Surrogate-model predictions

| crystal | space group | case | functional | result |
|---|---|---|---|---|
| wurtzite GaN | P63mc | P on N's site next to interstitial Co | estimated HSE06 | binding energy for (P_{N}-Co_{i})^••• from P_{N}^• + Co_{i}^•• (isolated defects minus complex) 0.46 eV |
| 4H-SiC | - | B incorporated on the Si sublattice neighboring F at an interstitial site | estimated HSE06 | binding energy for (B_{Si}-F_{i})^× from B_{Si}′ + F_{i}^• (isolated defects minus complex) 1.92 eV |
| monoclinic ZrO2 | No. 14 | N incorporated on the O sublattice neighboring the O self-interstitial | ML-predicted HSE06 | binding energy for (N_{O}-O_{i})^•••••• from N_{O}^•••• + O_{i}^•• (isolated defects minus complex) 0.9 eV |
| sapphire (Al2O3) | - | B incorporated on the Al sublattice neighboring Fe at an interstitial site | surrogate HSE06 | binding energy for EF = Ev + Eg/2 (isolated defects minus complex) 0.94 eV |
| MgO | No. 225 | C incorporated on the O sublattice neighboring N incorporated on the O sublattice | ML-estimated HSE06 | binding energy for p-type limit, EF = Ev (isolated defects minus complex) 0.28 eV |
| wurtzite ZnO | P63mc | Ag on Zn's site next to a vacancy of O | estimated HSE06 | binding energy for (Ag_{Zn}-V_{O})^• from Ag_{Zn}′ + V_{O}^•• (isolated defects minus complex) 1.71 eV |
| zinc-blende SiGe | F-43m | Ga on Si's site next to N on Ge's site, an ordered alloy | ML-predicted HSE06 | binding energy for (Ga_{Si}-N_{Ge})^× from Ga_{Si}′ + N_{Ge}^• (isolated defects minus complex) 1.04 eV |
| C-type Y2O3 | - | Ca incorporated on the Y sublattice neighboring Mn at an interstitial site | ML-predicted HSE06 | binding energy for (Ca_{Y}-Mn_{i})^••• from Ca_{Y}′ + Mn_{i}^•••• (isolated defects minus complex) 1.64 eV |